AsHgP (P41212) by ML-DFT-r2SCAN → isotropic average of the lattice thermal conductivity tensor at room temperature without isotopic disorder (phonon Boltzmann equation, r2SCAN meta-GGA) 0.84 W/m-K